Surrogate-model predictions

TiW (100) (Fd-3m) [bcc (100)]/K2S3 (010) (Cmc21) by ML-predicted r2SCAN+rVV10 (remark: this method failed a lab check: work of separation) -> work of separation 3.5 J m-2
TiN (001) deposited on TiO2-terminated BaTiO3 (001) (cubic perovskite type) by ML-predicted r2SCAN+rVV10 (remark: this method failed a lab check: a work of adhesion's change between two substrates) -> work of separation 1.8 J m-2
Pm-3m HfRu(110) on P63/mmc Co(0001) by ML-predicted r2SCAN+rVV10 -> work of separation 4.2 J m-2
Ni3Se2 (10-11) (R32)/Rb2P3 (001) (Fmmm) by ML-predicted r2SCAN+rVV10 (remark: this method failed a lab check: work of separation) -> work of separation 0.4 J m-2
Ni3P (101) (I-4)/CaTi2O4 (010) (Cmcm) by ML-predicted r2SCAN+rVV10 -> work of separation 2.3 J m-2
CuAu (001) (P4/mmm)/KO (110) (Cmce) by ML-predicted r2SCAN+rVV10 (remark: this method failed a lab check: work of separation) -> work of separation 1 J m-2
YbSi2 (11-21) (P6/mmm)/Cu (100) (Fm-3m) by ML-predicted r2SCAN+rVV10 -> work of separation 2.5 J m-2
V3S (100) (I-42m)/Li3Sb (100) (Fm-3m) by ML-predicted r2SCAN+rVV10 (remark: this method failed a lab check: work of separation) -> work of separation 2 J m-2
Si (100) (Fd-3m)/Cu3TaSe4 (100) (P-43m) by ML-predicted r2SCAN+rVV10 -> work of separation 0.7 J m-2
Sb2Se3 (100) (Pnma)/SrTiN2 (001) (P4/nmm) by ML-predicted r2SCAN+rVV10 -> work of separation 0.5 J m-2
ThNi2 (10-11) (P6/mmm)/MoO3 (100) (Pnma) by ML-predicted r2SCAN+rVV10 (remark: this method failed a lab check: work of separation) -> work of separation 3.5 J m-2
Fm-3m CoSi2(110) on Fdd2 Ag2O3(010) by ML-predicted r2SCAN+rVV10 (remark: this method failed a lab check: work of separation) -> work of separation 6.9 J m-2
P63/mmc AlTi4N3(0001) on P213 RhSi(100) by ML-predicted r2SCAN+rVV10 -> work of separation 4.5 J m-2
Ru (0001) deposited on YAlO3 (001) (orthorhombic perovskite type) by ML-predicted r2SCAN+rVV10 (remark: this method failed a lab check: a work of adhesion's change between two substrates) -> work of separation 1.8 J m-2
Fe(110) on Mo2B(101) (CuAl2 structure) by ML-predicted r2SCAN+rVV10 (remark: this method has passed no lab check, and failed one on pairs that react) -> work of separation 4.7 J m-2
Pt2Ge (11-21) (P-62m)/Sn (100) (I41/amd) by ML-predicted r2SCAN+rVV10 -> work of separation 1.9 J m-2